Output of a DFT surrogate for possibly hypothetical materials (not calculations).

Task: estimate the ML-r²SCAN result for amorphous Si0.89Ge0.11O1.021N0.653 (remark: a learned potential made the glass).
Answer: dielectric constant κ (static) 5.9

Task: estimate the ML-r2SCAN+U result for RhSbO4 (I-4m2).
Answer: bulk modulus B 162 GPa

Task: estimate the ML-r²SCAN result for Ag2OF (P21/c).
Answer: ε_elec from r2SCAN 10

Task: estimate the ML model of the study of adsorption in HSE06 (starting from r2SCAN's structures) result for the (110) facet of MgIn2SiN4 (Pmn21).
Answer: oxygen adsorption energy calculated with the HSE06 hybrid functional 1.9 eV

Q: What does ML-r2SCAN+rVV10 with HSE06 band edges give for the Ag self-interstitial in Ag3TaTe4 (P-43m) (optimal growth conditions for forming the defect) (remark: further charges may be stable)?
A: The defect formation enthalpy with the Fermi energy at midgap is 1.0 eV.

Task: estimate the ML-r2SCAN+rVV10 result for the Rb2HgO2 (001)/Ca3SiO (001) interface (remark: this method failed a lab check).
Answer: work of separation 0.8 J/m^2

Task: estimate the ML-r²SCAN result for Ba2LaMg (R-3m).
Answer: Drude plasma frequency 2.0 eV

Q: What does ML-r2SCAN+rVV10 give for the (101) facet of Nd(OH)2F (P21/m) (from the bulk band edges) (remark: 4f levels left out)?
A: The valence band maximum below the vacuum level is 6.5 eV.

Q: What does ML-r²SCAN give for LiNd2Si2 (P4/mbm)?
A: The Drude plasma frequency is 2.4 eV.

Task: estimate the ML-r2SCAN and r2SCAN+rVV10 result for Sb2S2Se (R-3m).
Answer: static k value 186

Task: estimate the ML-r2SCAN+rVV10 result for Al3Sc (111) on top of ThO2 (110) (remark: this method failed a lab check).
Answer: work of separation 1.1 J/m^2

Q: What does ML-RPBE give for the (001) surface of La5Si3Ni4AgH6 (P2/m)?
A: The DFT-RPBE adsorption energy E_ads of O is -1.5 eV.

Q: What does ML-r²SCAN give for Ta2Ti3In9Rh10 (I41/amd)?
A: The Drude plasma frequency is 2.2 eV.

Task: estimate the ML-r2SCAN+rVV10 result for BaCe3Zn13Te6 (I4mm).
Answer: αV/3 at room temperature 17 ppm/°C

Q: What does ML-r2SCAN+rVV10 give for Mg4P2IBr (I-4)?
A: The hole effective mass is 2.2 m₀.

Q: What does ML-r²SCAN give for the neutral O vacancy in RuSiO5 (P4/nmm) (under oxygen-rich conditions)?
A: The energy of formation is 1.0 eV.

Task: estimate the ML-r2SCAN+rVV10 with HSE06 band edges result for the NiSi2 (111)–HfSe2 monolayer interface (remark: this method failed a lab check).
Answer: barrier height ΦBn 0.3 eV

Task: estimate the ML-r²SCAN result for the (10-1) facet of Mg2Nb2TeO8 (P21).
Answer: valence band maximum below the vacuum level 6.1 eV

Task: estimate the ML-HSE06 result for the (010) facet of SrZnB2O5 (C2/c) (from the bulk band edges).
Answer: valence band maximum below the vacuum level 7.4 eV

Q: What does ML-r2SCAN+rVV10 with HSE06 band edges give for the NiTe2–BiOCl monolayer interface (remark: this method failed a lab check)?
A: The barrier height ΦBn is 0.0 eV.

Task: estimate the ML-r2SCAN+U+rVV10 result for Cr2F7 (P-1).
Answer: effective mass of electrons 15 m₀

Q: What does ML-r²SCAN give for a Hf5Sn3/ZnS (001) Schottky junction?
A: The interfacial energy σ is -0.1 J/m^2.

Task: estimate the ML-HSE06, on the structure from r2SCAN+U result for Sc9Fe7C6O36 (R3).
Answer: ε∞ 4.0

Task: estimate the ML-r2SCAN+rVV10 result for amorphous Zr0.86Al0.14O0.945N0.657 (remark: a learned potential made the glass).
Answer: modulus of elasticity 151 GPa

Q: What does ML-r2SCAN+rVV10 give for the (11-1) facet of KRbYb2Br6 (Cm)?
A: The specific surface energy is 0.3 J/m^2.

Q: What does ML-r²SCAN give for the amorphous Al2O3–Pd3Au interface (remark: a learned potential made the glass)?
A: The unrelaxed Wad is 0.9 J/m^2.

Q: What does ML-r²SCAN give for In2GaGeO3 (P-31m)?
A: The formation energy from the elements is -1.3 eV/atom.

Q: What does ML-r2SCAN+rVV10 give for monolayer TiS3 on Ir(111)?
A: The work per unit area to rigidly separate the interface is 2.1 J/m^2.

Task: estimate the ML-r²SCAN result for SrPt2O6 (P-31m).
Answer: Drude plasma frequency 0.9 eV

Task: estimate the ML-r²SCAN result for Mn in Al at 750 K.
Answer: Gibbs free energy of grain boundary segregation -0.1 eV

Task: estimate the ML-r²SCAN result for CaYGa6Si3Au8 (R-3m).
Answer: Drude plasma frequency 4.6 eV

Q: What does ML-r²SCAN give for CoGaSe2 (Fmmm)?
A: The Drude plasma frequency is 0.6 eV.